Estimates, from a fitted model

# ML-estimated band gap [eV]; ML-estimated Debye characteristic temperature [kelvin]; ML-estimated formation enthalpy [eV/atom]; ML-estimated bulk modulus [gigapascals]
SnCl4: 4.64 135 -1.1 8.1
Ca2FeBrO3: 2.17 364 -2.6 78
KNa3PtO4: 1.79 313 -1.4 49.6
GaAs0.97Bi0.03: 1.18 332 -0.39 73
Ba3Nb2Ag4Mo2O16: 2.72 274 -2.2 77
La0.97Y0.03BS3: 2.90 295 -1.6 56
ordered Rb1.5Na0.5WO4 [P-3m1]: 5.60 230 -2.3 31.0
AgPbSbSe3: 0.76 161 -0.31 40.5